H12Mg3N2Na (space group Cmcm, orthorhombic) by ML-r2SCAN+SOC -> energy separation of the spin-split valence bands 0.00 meV
MoO4Ta (space group I41md, tetragonal) by ML-PBEsol+U -> magnitude of the hydrostatic piezoelectric coefficient dh 2.52 pC/N
Al4CoNb16Zr6 (space group P-4, tetragonal) by ML-r2SCAN -> C13 110 GPa
Li3V2Te6O17 (space group P21/m) by ML-r2SCAN+U -> C12 22 GPa
GaO6PbTe (space group P-31c, trigonal) by ML-r2SCAN -> density of states at the Fermi energy including spin-orbit interaction 0.253 per eV per atom
YNb9Ga2Ru4Rh (space group P3) by ML-r2SCAN -> cell volume per atom 17.0 Å^3/atom
Hf–Ta–Si–O glass (26.5 at.% Hf, 3.9 at.% Ta, 2.3 at.% Si and 67.3 at.% O) by ML-r2SCAN+rVV10 (remark: a learned potential made the glass) -> mean bond distance 2.069 Å
(1 0 1)-oriented Cu2GeMgO4 surface (space group P2/m, monoclinic), from the bulk band edges by ML-r2SCAN+U -> electron affinity 3.31 eV